Predictions of a model fitted to DFT for real and hypothetical materials (not first-principles results).

At the ML-r2SCAN+U level, Bi3 Cd6 Fe3 O21 Tb2 (#1) shows an elastic stiffness C12 of 117 GPa.
At the ML-r2SCAN level, Pt3 Si1 Zn1 (#107) shows a width of the hyperbolic region of 0.000 eV.
According to ML-r2SCAN, MgTl2TiO6 (R3) (at 300 K) has a κ_lat (grain size 100 nm) of 2.64 W m-1 K-1.
According to ML-r2SCAN+U, Ca3 Cu4 Mn4 O24 Sr5 (#8) has a net magnetic moment μ of 0.040 Bohr magnetons per atom.
At the ML-r2SCAN level, AlIrO4 (P21/c) shows a logarithmic derivative of the magnetic moment with respect to volume of 1.56.
According to ML-r2SCAN shifted to the HSE06 gap, Al6 Mo1 O16 Sr4 (#217) has a 589 nm refractive index of 1.65.
At the ML-r2SCAN level, Al1 Au6 Mg8 (#148) shows an ε1 at 633 nm of -5.2.
At the ML-r2SCAN+rVV10 and r2SCAN level, ScAlAs2 (P-4m2) shows a binding energy of the hole polaron of 20.9 meV.
At the ML-r2SCAN level, La1 Nb3 O9 (#5) shows a largest ωLO among the polar modes of 909 1/cm.
According to ML-r2SCAN, BaCaF4 (R-3m) has a Debye temperature from the mean lattice vibrational frequency of 407 K.
At the ML-r2SCAN level, Al1 Ca1 Lu1 O4 (#37) shows an elastic stiffness C33 of 264 GPa.
According to ML-r2SCAN, N1 O1 Rb1 Si1 (#29) has an electron effective mass me* along the c direction of 0.41 mₑ.